{"formula": "LaZr4GaTc2", "sg": "No. 47", "xc": "ML-r2SCAN", "λ × ρ0 [×10⁻¹⁶ Ω m²]": 17.1}
{"formula": "Mg2Ir2Sn", "sg": "No. 71", "xc": "ML-r2SCAN", "λ × ρ0 [×10⁻¹⁶ Ω m²]": 13.4}
{"formula": "Fe3CoIr4", "sg": "No. 12", "xc": "ML-r2SCAN", "λ × ρ0 [×10⁻¹⁶ Ω m²]": 12.6}
{"formula": "Rh4Zn3", "sg": "No. 139", "xc": "ML-r2SCAN", "λ × ρ0 [×10⁻¹⁶ Ω m²]": 10.9}
{"formula": "Y5Lu9VPd2", "sg": "No. 15", "xc": "ML-r2SCAN", "λ × ρ0 [×10⁻¹⁶ Ω m²]": 41.6}
{"formula": "Ca2MgRh2", "sg": "No. 8", "xc": "ML-r2SCAN", "λ × ρ0 [×10⁻¹⁶ Ω m²]": 23.7}
{"formula": "Ti2FeP", "sg": "No. 11", "xc": "ML-r2SCAN", "λ × ρ0 [×10⁻¹⁶ Ω m²]": 21.1}
{"formula": "NaSiB", "sg": "No. 194", "xc": "ML-r2SCAN", "λ × ρ0 [×10⁻¹⁶ Ω m²]": 39.2}
{"formula": "PdAgGe", "sg": "No. 129", "xc": "ML-r2SCAN", "λ × ρ0 [×10⁻¹⁶ Ω m²]": 11.1}
{"formula": "Y2NiGaSn5", "sg": "No. 38", "xc": "ML-r2SCAN", "λ × ρ0 [×10⁻¹⁶ Ω m²]": 20.6}
{"formula": "Hf3FeB7", "sg": "Cmcm", "xc": "ML-r2SCAN", "λ × ρ0 [×10⁻¹⁶ Ω m²]": 25.0}
{"formula": "La2GeCu", "sg": "No. 225", "xc": "ML-r2SCAN", "λ × ρ0 [×10⁻¹⁶ Ω m²]": 18.9}
{"formula": "HfTaSe4", "sg": "C2/m", "xc": "ML-r²SCAN+rVV10", "λ × ρ0 [×10⁻¹⁶ Ω m²]": 24.1}
{"formula": "CuCo6Ru", "sg": "Im-3m", "xc": "ML-r2SCAN", "λ × ρ0 [×10⁻¹⁶ Ω m²]": 8.6}
{"formula": "LaMo2Fe2", "sg": "No. 139", "xc": "ML-r2SCAN", "λ × ρ0 [×10⁻¹⁶ Ω m²]": 14.1}
{"formula": "CoZnSn", "sg": "No. 62", "xc": "ML-r2SCAN", "λ × ρ0 [×10⁻¹⁶ Ω m²]": 21.3}
{"formula": "Sn5As4Se", "sg": "C2/m", "xc": "ML-r2SCAN", "λ × ρ0 [×10⁻¹⁶ Ω m²]": 10.6}
{"formula": "La4SnBiAu2", "sg": "No. 38", "xc": "ML-r²SCAN+rVV10", "λ × ρ0 [×10⁻¹⁶ Ω m²]": 34.4}
{"formula": "Sr6AgGa", "sg": "No. 139", "xc": "ML-r2SCAN", "λ × ρ0 [×10⁻¹⁶ Ω m²]": 28.0}
{"formula": "Tm2Ir9B6", "sg": "No. 191", "xc": "ML-r2SCAN", "λ × ρ0 [×10⁻¹⁶ Ω m²]": 21.9}
{"formula": "SrTaC", "sg": "No. 62", "xc": "ML-r2SCAN", "λ × ρ0 [×10⁻¹⁶ Ω m²]": 27.7}
{"formula": "PrMgHf3", "sg": "Pnma", "xc": "ML-r2SCAN", "λ × ρ0 [×10⁻¹⁶ Ω m²]": 25.6}
{"formula": "AgBi6Au2Se6", "sg": "No. 12", "xc": "ML-r²SCAN+rVV10", "λ × ρ0 [×10⁻¹⁶ Ω m²]": 38.3}
{"formula": "Y2Sc3Cu2", "sg": "No. 12", "xc": "ML-r2SCAN", "λ × ρ0 [×10⁻¹⁶ Ω m²]": 27.7}